formula, symmetry, method, second-order elastic constant C66 [GPa]
Ba3Au4Ga2, C2/m, ML-r²SCAN, 14.8
Ga2Te2S, Imm2, ML-r²SCAN+rVV10, 13.8
Zn4Au3, P-1, ML-r²SCAN, 36.4
IrMg, Cmcm, ML-r²SCAN, 50.7
Ir5Ta4Sb5, I-4, ML-r²SCAN, 75.2
ZrPd9Cu2, C2/c, ML-r²SCAN, 74.9
Ga6Zn2Ca9Si2P16, P21/c, ML-r²SCAN, 38.3
CdVTi10H8S20, P-1, ML-r²SCAN+rVV10, 29.0